# Neural-network predictions (not simulated directly)

Compound, Theory, Remark, Predicted Tauc gap energy ET [eV]
non-crystalline LaSiTiOx (La:Si:Ti = 40:33:27), ML-r²SCAN with HSE06's shift, a learned potential made the glass; this method failed a lab check, 4.61
"non-crystalline Al-Si-Hf-O-N (cation ratio Al:Si:Hf = 54:30:16, N/(N+O) = 0.5)", ML-r²SCAN with HSE06's shift, a learned potential made the glass; this method failed a lab check, 4.23
non-crystalline TaLuHfOx (Ta:Lu:Hf = 51:42:7), ML-r²SCAN with HSE06's shift, a learned potential made the glass; this method failed a lab check, 4.90
non-crystalline PAlHfOx (P:Al:Hf = 54:26:20), ML-r²SCAN with HSE06's shift, a learned potential made the glass; this method failed a lab check, 6.57
non-crystalline InWZnHfOx (In:W:Zn:Hf = 57:23:14:6), ML-r²SCAN with HSE06's shift, a learned potential made the glass; this method failed a lab check, 3.50
"non-crystalline Si-Zr-Ti-Lu-O-N (cation ratio Si:Zr:Ti:Lu = 70:14:10:6, N/(N+O) = 0.28)", ML-r²SCAN with HSE06's shift, a learned potential made the glass; this method failed a lab check, 3.75
"non-crystalline Si–Sb–Te (29 at.% Si, 26 at.% Sb and 45 at.% Te)", ML-r²SCAN with HSE06's shift, a learned potential made the glass; this method failed a lab check, 0.83
non-crystalline P–Se (6 at.% P and 94 at.% Se), ML-r²SCAN with HSE06's shift, a learned potential made the glass; this method failed a lab check, 1.48